Surrogate-model predictions for known or invented materials (not simulated directly):

ML-r2SCAN with hybrid band edges gives the Ho0.8Mg0.2O1.4/gallium nitride interface (remark: a learned potential made the glass; this method failed a lab check; 4f levels left out) an electron barrier of 1.27 eV.
ML-r2SCAN with hybrid band edges predicts that the Ga0.7Al0.3O1.5/gallium nitride interface (remark: a learned potential made the glass; this method failed a lab check) has an electron barrier of 0.89 eV.
ML-r2SCAN with hybrid band edges predicts that the Si0.6Mg0.4O1.6/silicon interface (remark: a learned potential made the glass; this method failed a lab check) has an electron barrier of 2.32 eV.
ML-r2SCAN with hybrid band edges gives amorphous Zr0.7Lu0.3O1.85 on SiGe (remark: a learned potential made the glass; this method failed a lab check) an electron barrier of 1.81 eV.
ML-r2SCAN with hybrid band edges predicts that the Si0.7Zr0.3O1.45N0.36/indium phosphide interface (remark: a learned potential made the glass; this method failed a lab check) has an electron barrier of 3.09 eV.
ML-r2SCAN with hybrid band edges gives amorphous Ti0.8Zn0.2O1.8 on SiGe (remark: a learned potential made the glass; this method failed a lab check) an electron barrier of 0.62 eV.
ML-r2SCAN with hybrid band edges gives amorphous Ti1Te1.22N0.52 on 4H-SiC (remark: a learned potential made the glass; this method failed a lab check) an electron barrier of 0.13 eV.
ML-r2SCAN with hybrid band edges predicts that the BYO3/3C-SiC interface (remark: a learned potential made the glass; this method failed a lab check) has an electron barrier of 3.27 eV.
ML-r2SCAN with hybrid band edges gives amorphous Zr0.9Lu0.1O1.95 on 4H-SiC (remark: a learned potential made the glass; this method failed a lab check) an electron barrier of 0.30 eV.
ML-r2SCAN with hybrid band edges predicts that the AlO1.09N0.27/germanium interface (remark: a learned potential made the glass; this method failed a lab check) has an electron barrier of 2.39 eV.
ML-r2SCAN with hybrid band edges gives the Zr0.6Zn0.4O1.6/indium arsenide interface (remark: a learned potential made the glass; this method failed a lab check) an electron barrier of 2.79 eV.
ML-r2SCAN with hybrid band edges predicts that the Ge0.6Ta0.4O2.2/4H-SiC interface (remark: a learned potential made the glass; this method failed a lab check) has an electron barrier of 0.65 eV.
ML-r2SCAN with hybrid band edges gives the La0.6Zn0.4O1.3/1L molybdenum diselenide interface (remark: a learned potential made the glass; this method failed a lab check) an electron barrier of 2.58 eV.
ML-r2SCAN with hybrid band edges predicts that the Si0.9Sc0.1O1.19N0.51/4H-SiC interface (remark: a learned potential made the glass; this method failed a lab check) has an electron barrier of 2.40 eV.
ML-r2SCAN with hybrid band edges predicts that the Sr0.5Ta0.5O1.27N0.32/gallium nitride interface (remark: a learned potential made the glass; this method failed a lab check) has an electron barrier of 1.62 eV.
ML-r2SCAN with hybrid band edges gives the La0.8P0.2O1.7/In2AsP interface (remark: a learned potential made the glass; this method failed a lab check) an electron barrier of 3.45 eV.
ML-r2SCAN with hybrid band edges predicts that the Al0.8Ga0.2O1.09N0.27/gallium nitride interface (remark: a learned potential made the glass; this method failed a lab check) has an electron barrier of 1.65 eV.
ML-r2SCAN with hybrid band edges predicts that the Y0.9Sc0.1O1.5/silicon interface (remark: a learned potential made the glass; this method failed a lab check) has an electron barrier of 1.64 eV.
ML-r2SCAN with hybrid band edges gives amorphous Y0.9Nb0.1O1.6 on monolayer MoSe2 (remark: a learned potential made the glass; this method failed a lab check) an electron barrier of 2.82 eV.
ML-r2SCAN with hybrid band edges predicts that amorphous Ho0.6Ta0.4O1.9 on monolayer MoS2 (remark: a learned potential made the glass; this method failed a lab check; 4f levels left out) has an electron barrier of 2.57 eV.
ML-r2SCAN with hybrid band edges predicts that amorphous GaNbO4 on Si3Ge (remark: a learned potential made the glass; this method failed a lab check) has an electron barrier of 0.59 eV.
ML-r2SCAN with hybrid band edges predicts that the ZrO1.22N0.52/silicon interface (remark: a learned potential made the glass; this method failed a lab check) has an electron barrier of 0.61 eV.
ML-r2SCAN with hybrid band edges gives the Sr0.8Rh0.2O1.1/gallium nitride interface (remark: a learned potential made the glass; this method failed a lab check) an electron barrier of 0.94 eV.
ML-r2SCAN with hybrid band edges predicts that the Lu2Zr2O7/4H-SiC interface (remark: a learned potential made the glass; this method failed a lab check) has an electron barrier of 0.35 eV.
ML-r2SCAN with hybrid band edges predicts that the Ca2La2O5/InGaP2 interface (remark: a learned potential made the glass; this method failed a lab check) has an electron barrier of 1.59 eV.
ML-r2SCAN with hybrid band edges gives the Zr0.7Nb0.3O2.15/gallium nitride interface (remark: a learned potential made the glass; this method failed a lab check) an electron barrier of 0.98 eV.
ML-r2SCAN with hybrid band edges predicts that the calcium oxide/germanium interface (remark: a learned potential made the glass; this method failed a lab check) has an electron barrier of 2.00 eV.
ML-r2SCAN with hybrid band edges gives the AlO0.33N0.78/silicon interface (remark: a learned potential made the glass; this method failed a lab check) an electron barrier of 0.99 eV.
ML-r2SCAN with hybrid band edges predicts that amorphous Sr0.8Bi0.2O1.1 on GaN (remark: a learned potential made the glass; this method failed a lab check) has an electron barrier of 0.80 eV.
ML-r2SCAN with hybrid band edges predicts that the La0.6Be0.4O1.3/gallium nitride interface (remark: a learned potential made the glass; this method failed a lab check) has an electron barrier of 1.86 eV.
ML-r2SCAN with hybrid band edges predicts that the B0.5Ga0.5O1.07Er0.46/4H-SiC interface (remark: a learned potential made the glass; this method failed a lab check; 4f levels left out) has an electron barrier of 0.28 eV.
ML-r2SCAN with hybrid band edges gives the B0.5Tm0.5O0.91N0.39/SiGe3 interface (remark: a learned potential made the glass; this method failed a lab check; 4f levels left out) an electron barrier of 2.63 eV.